Learned estimates of DFT results for materials that may not exist.

## Sc2FeSi2 [C2/m], (20-3) surface
ML-DFT-r2SCAN results
work function Φ: 3.48 eV

## AlN (101̄0) grown on CrN (100)
ML-r2SCAN+rVV10 results
remark: this method failed a lab check
interfacial work of separation: 1.98 J/m2

## RbHg₂AlTe₄ [No. 152], (101̄0) slab
ML-DFT-r2SCAN results
surface energy per unit area: 0.16 J/m2

## La₂Si₂O₇ [No. 12], nitrogen incorporated on the oxygen sublattice (N_O)
ML-r2SCAN with HSE06 band edges results
remark: further charges may be stable
E(0/−1) - E_VBM: 2.46 eV